Output of a DFT surrogate:

Calculations on an amorphous SiO2/HfO2 stack with an oxide layer whose cations are 50% scandium and 50% thorium with ML-r2SCAN (remark: a learned potential made the glass; this method failed a lab check; the HfO2 is largely crystalline) yield a threshold voltage shift of -0.261 V. Calculations on the (100) facet of Y2Hf3 (space group Cmcm) with ML-r2SCAN yield a work function φ of 2.78 eV.